Machine-learning estimates, not calculations

Formula  Space group  Case  Method  Remark  Result
wurtzite ZnO  -  Al in place of one Zn atom next to a N interstitial  ML-HSE06  shallow levels aren't counted  transition level above valence band (+2/+1) 0.35 eV
diamond cubic Si  Fd-3m  interstitial vanadium (V, which isn't a vacancy) next to interstitial vanadium (V, which isn't a vacancy)  surrogate HSE06  shallow levels aren't counted  double donor level (2+/1+) above Ev 0.42 eV
wurtzite GaN  -  -4 state of Re_Ga with a neighbouring V_Ga  estimated r2SCAN  -  activation energy for migration 2.28 eV
SiGe, ordered as zinc blende (the real alloy is random)  -  nearest-neighbor pair of S at a Ge site and a Cd atom occupying a Ge site  surrogate HSE06  -  reaction energy gain for Cd_Ge(-2) + S_Ge(+2) → Cd_Ge–S_Ge(0) 1.4 eV